Estimates, from a fitted model

# ML-estimated elastic constant c33 [GPa]; ML-estimated fusion temperature [K]
Ho3Mn3Ga2Si0.8C0.2: 135 1495
HgLiO4W: 102 937
CaLi2O4Ti [P3121]: 161 1625
VOsPrO: 223 1941
Gd₂Mg₄Ge₂Rh [I4/mmm]: 121 1447
ErSbO4: 305 2036
Ga₀.₇Yb₀.₃N: 294 2153
HB₂: 74 899
nickel dihydride (NiH₂): 221 902
Mg₀.₀₄₄Hf₀.₀₄₄In₀.₀₄₅₆Al₀.₈₆₆₄N: 330 2308
Rb3P: 31.1 873
W5Al3: 419 2328
Ir₂Fe₂HoC [I4/mmm]: 315 1842
BaPt₄.₆Pd₀.₄: 313 2036
Eu₂S₃: 127 1834
Lu₀.₈₅Nd₀.₁₅: 80 1669
PbSn₀.₂Ti₀.₈O₃: 84 1325
ErBrCl₄: 31.7 559
Zn0.0021Mg0.0329Zr0.035Al0.93N: 337 2425
SnPr: 114 1781
SmBaBrF₄: 73 1217
Mg₈GePd₃O₁₂: 294 1825
CrZn₃LaS₆: 127 1488
Bi₀.₉₂P₀.₀₈: 43.0 538